# Surrogate-model predictions for possibly hypothetical materials (not first-principles results)

Within ML-DFT-r2SCAN, Rb3Ca3IO8 in Cm is found to have a hole effective mass of 5.2 mₑ.
a platinum(001) coating on berlinite-structured aluminum phosphate (10−12) was studied in ML-r2SCAN+rVV10 with HSE06 band edges, where its n-type Schottky barrier equals 3.66 eV.
Within ML-r2SCAN+U, Co4Ni6GeMo3O21 in C2/m (at 300 K) is found to have a lattice thermal conductivity without isotope scattering of 7.4 W/m-K.
Within ML-r2SCAN+U, Mg3MnO2(RhO3)2 in C2/m (at 300 K) is found to have a lattice thermal conductivity without isotope scattering of 35 W/m-K.